Estimated by a model fitted to DFT

Within ML-estimated HSE06, the 1NN complex of an extra Cu atom between lattice sites with interstitial Be in tetragonal GeO2 is found to have a binding energy (positive if they attract) (Fermi level at the valence band's top) of -1.27 eV.
A N_i interstitial beside P substituting for Ga in wurtzite GaN was studied in ML-predicted HSE06, where its complex binding energy, P_Ga(+2) + N_i(0) → P_Ga–N_i(+2) equals 0.81 eV.
Within ML-HSE06, the nearest-neighbour pair of a single Ni interstitial and Bi on the Ge sublattice in diamond-cubic Ge (Fd-3m) is found to have a binding energy (Fermi level at the conduction band's bottom) of -0.1 eV.
Within ML-HSE06, the nearest-neighbour pair of Cr occupying one C site and Sn on the C sublattice in cubic diamond (C) (remark: shallow levels aren't counted) is found to have a +2/+1 level relative to the VBM of 1.3 eV.
A Be atom occupying an Al site paired with an extra, interstitial F atom in α-Al2O3 was studied in estimated HSE06 (remark: shallow levels aren't counted), where its energy of the +2/+1 transition below the conduction band bottom equals 7.76 eV.
A complex of an In atom occupying a Hf site and a Re_Hf substitution in monoclinic HfO2 (P21/c) was studied in ML-predicted HSE06, where its fixed-charge binding energy for In_Hf(-1) + Re_Hf(-2) → In_Hf–Re_Hf(-3) equals -0.35 eV.
A single H interstitial in the first coordination shell of the Cd-on-La substitution in rhombohedral LaAlO3 (R-3c) was studied in estimated HSE06, where its reaction energy gain for Cd_La(+1) + H_i(+1) → Cd_La–H_i(+2) equals 0.39 eV.
Within ML-estimated HSE06, a nearest-neighbor pair of Sc replacing a Si atom and substitutional Cl on the C sublattice in 4H-SiC (remark: shallow levels aren't counted) is found to have a transition level above valence band (0/-1) of 2.84 eV.
Within ML-HSE06, a complex of the N interstitial and one Sb atom in place of a host Si atom at nearest-neighbour separation in α-quartz SiO2 is found to have a binding energy of the -2 complex of -0.39 eV.
Bromine migration by the interstitial mechanism in ZnTe (F-43m) (zinc-blende, charge -1) was studied in ML-estimated HSE06, where its long-range migration barrier equals 0.99 eV.
Within estimated HSE06, La substituting for Ga next to the Se_O substitutional defect in β-Ga2O3 is found to have a binding energy of the neutral pair of -0.12 eV.
Within surrogate HSE06, one Ca atom in place of a host Ce atom and Ca on the Ce sublattice on neighbouring sites in fluorite CeO2 is found to have a defect-pair binding energy for Ca_Ce(-1) + Ca_Ce(0) → Ca_Ce–Ca_Ce(-1) of 1 eV.